Formula  Space group  Case  Functional  Remark  Result
SrSi3GeIrW  C2/m  -  ML-DFT-r2SCAN  -  ω$_{p}$ 3.07 eV
I23 Bi12GeO20(100) on Fd-3m Ge(100)  -  -  ML-r2SCAN+rVV10 with HSE06 band edges  -  valence-band edge of the film above that of the substrate -2.76 eV
Ba4Mg2Al2Ag4O11  P-4m2  -  ML-DFT-HSE06  -  predicted electronic band gap 2.60 eV
Cs$_{3}$HgZn$_{2}$F$_{9}$  I4$_{1}$/amd, tetragonal  -  ML-DFT-r2SCAN  -  electron effective mass m* 0.58 m_e
C$_{4}$H$_{9}$FeN$_{2}$O$_{2}$S  C2/m, monoclinic  -  ML-r2SCAN+rVV10  -  ΔH$_{f}$ -0.31 eV atom⁻¹
Cs2P2Se  R-3m  -  ML-DFT-r2SCAN  -  bulk modulus B 16.1 GPa
ZrSiO$_{4}$  I4$_{1}$/a, tetragonal  P at the Si position  ML-DFT-HSE06  further charges may be stable  transition level ε(+1/0) measured from the VBM 5.11 eV
GaSb$_{0.0625}$As$_{0.9375}$/AlSb$_{0.25}$As$_{0.75}$ heterojunction, strained to GaP$_{0.5}$Sb$_{0.5}$ (001)  -  -  ML-HSE06 + SOC  this method failed a lab check  valence-band edge of the first layer above that of the second layer 0.35 eV
amorphous Nb$_{0.75}$Si$_{0.25}$O$_{2.38}$  -  -  ML-DFT-r2SCAN  a learned potential made the glass  static k value 15.6
P-1 Ca$_{2}$V$_{2}$O$_{7}$(101)/Pmc2$_{1}$ ScAlN$_{2}$(010) [wurtzite (10-10)] heterointerface  -  -  ML-r2SCAN+rVV10 with HSE06 band edges  -  valence-band edge of the film above that of the substrate -2.44 eV
NbRu$_{3}$C  Pm-3m, cubic  -  ML-DFT-r2SCAN  -  predicted electronic band gap 0.00 eV
MgMn2SnC2  P63/mmc  Sn and Mn on each other's sites, charge: 0  ML-DFT-r2SCAN  -  antisite pair formation energy (nearby sites) 2.73 eV
Li4SrBi2  R-3m  -  ML-DFT-r2SCAN  -  effective mass of a hole (m*$_{h}$) 0.34 m_e
amorphous Al63Ga16Ho14Ti7 oxide  -  -  ML-DFT-r2SCAN  a learned potential made the glass  formation energy per atom -3.04 eV atom⁻¹
Sc$_{3}$In deposited on a-Al$_{2}$O$_{3}$, with 2 interfacial O atoms per nm²  -  -  ML-DFT-r2SCAN  a learned potential made the glass; this method failed a lab check  effective work function (EWF) 3.46 eV
K$_{3}$NaW$_{2}$O$_{8}$  C2/c, monoclinic  neutral vacancy on the O sublattice, under oxygen-rich conditions  ML-DFT-r2SCAN  -  ΔE$_{f}$ 5.15 eV